Estimates from a network trained on simulations for materials that may not exist (not simulated directly)

Compound & Functional & Ideal work of separation (unrelaxed) [J m⁻²] \\
\hline
TaC(100)–1L BiOI interface & ML-r2SCAN+rVV10 & 0.48 \\
Ag(100)–1L BiOI interface & ML-r2SCAN+rVV10 & 0.50 \\
AuAl$_{2}$(111)–1L InSe interface & ML-r2SCAN+rVV10 & 0.50 \\
ZrSiTe–1L PtSe$_{2}$ interface & ML-r2SCAN+rVV10 & 0.27 \\